Rough figures, taken from calculations and perturbed at random

According to approximate HSE06, Ca on Zr's site next to Ta on Zr's site in monoclinic ZrO2 (P21/c) has a binding energy (positive if they attract) (Ca_Zr(-2) + Ta_Zr(+1) → Ca_Zr–Ta_Zr(-1)) of 0.56 eV.